Approximate values: calculated results with some random noise added.

The approximate DFT (r2SCAN) number for the dopant energy difference (GaP interior minus Si interior) of an interstitial Li atom at the GaP-on-Si(001) interface (1.69×10¹⁴ cm⁻²) is about 0.45 eV.
This section concerns palladium hopping between interstitial positions in zinc-blende BAs (F4̄3m, q = 0), whose barrier to long-range migration in three dimensions in approximate hybrid DFT (HSE06) is about 0.77 eV.
For the InGaP (37.5% In)/In₀.₀₆₂₅Al₀.₃₇₅Ga₀.₅₆₂₅As heterojunction, coherently strained to (001)-oriented GaAs, the approximate HSE06 + SOC barrier height for holes going from In₀.₃₇₅Ga₀.₆₂₅P to In₀.₀₆₂₅Al₀.₃₇₅Ga₀.₅₆₂₅As is -0.34 eV.
When a (11-22) grain boundary in Ru with S in hole 2 and its roomy atom taken out is treated with approximate LDA (VASP, on a learned potential's structure), the mean segregation energy ΔE_seg per point defect is about -1.9 eV.
Based on approximate hybrid DFT (HSE06), the migration barrier within the (0 0 1) plane for the germanium–vacancy pair moving on the lanthanum sublattice in hexagonal La₂O₃ (P3̄m1, q = -2) (remark: The lowest form's or the saddle's largest moves, in the smaller cell and then in HSE06, add up to over 0.8 Å, so HSE06's value is less sure) is estimated at about 2.39 eV.
Going by approximate DFT (r2SCAN), the segregation energy E_seg from the Si₀.₇₅Ge₀.₂₅ interior for an interstitial F atom at the Si₀.₇₅Ge₀.₂₅-on-Si(110) interface (1.19×10¹⁴ cm⁻²) (remark: the alloy is an ordered stand-in) should be 0.00 eV.
The barrier height for electrons going from In₀.₁₂₅Al₀.₈₇₅N to GaN for the InAlN (12.5% In)/GaN heterojunction, coherently strained to (0001)-oriented GaN, according to approximate HSE06 + SOC, is -0.38 eV.
With approximate HSE06 + SOC, the barrier height for holes going from Zn₀.₁₂₅Mg₀.₈₇₅S₀.₅Se₀.₅ to GaAs for the Zn₀.₁₂₅Mg₀.₈₇₅S₀.₅Se₀.₅/GaAs heterojunction, coherently strained to (110)-oriented GaAs is -2.0 eV.
Within the approximate DFT (r2SCAN) approximation, the segregation energy E_seg from the GaN interior for Se in place of N at the interface of AlN on GaN(0001) (2.85×10¹⁴ per cm²) takes the value -0.02 eV.
Within the approximate r²SCAN with HSE06 band edges approximation, the electron Schottky barrier for Be on Ga2AsSb(110) (remark: this method failed a lab check: a barrier's change between two contacts on one III–V crystal; this method failed a lab check: a barrier's change between two nitrides or other such compounds on Si or Ge) takes the value 0.31 eV.
We consider the oxygen–vacancy pair moving on the nitrogen sublattice in β-Si₃N₄ (P6₃/m, q = +2) (remark: At the highest saddle the closed shell isn't the lowest electronic state), for which the approximate DFT (r2SCAN) energy barrier for migration along [0 0 1] is 5.3 eV.
With exchange and correlation described by approximate DFT (r2SCAN), the ΔG_seg (bulk → GB) for Pd in Ag at 450 K is about 0.04 eV.
At the approximate hybrid DFT (HSE06) level, the charge-state transition level (+/2-) under the CBM for the hafnium–carbon complex (Hf_Zr–C_O) in m-ZrO₂ is 2.3 eV.
If approximate PBE0 is used for the tantalum–strontium complex (Ta_Hf–Sr_Hf) in HfZrO₄ (Pc, ordered alloy structure) (remark: some electrons of Sr_Hf–Ta_Hf(-5) may be the host's own; Sr_Hf–Ta_Hf(-5) may not be converged; some electrons of Ta_Hf(-3) may be the host's own), the resulting binding energy of the complex (energy cost of separating the pair) for (Sr_Hf–Ta_Hf)[5-] from Sr_Hf[2-] + Ta_Hf[3-] is -0.71 eV.
System: the gallium–bismuth complex (Ga_Ge–Bi_Ge) in Ge; functional: approximate hybrid DFT (HSE06); binding energy of the complex (energy cost of separating the pair) for n-type limit, EF = Ec: about 0.48 eV.
